Estimates, from a fitted model

Summary
PMo2
ML-estimated longitudinal sound velocity: 6.7 km/s
Summary
TbAgS2
ML-estimated longitudinal sound velocity: 4.2 km/s